Machine-learning estimates (not calculations)

We ran ML-r²SCAN+rVV10, against HSE06's band edges on silver substituting for magnesium (AgMg) in Be1 Mg3 Te4 (space group P-43m, no. 215) and found that its min(E_T − E_V, E_C − E_T) for the deepest defect level is 0.92 eV.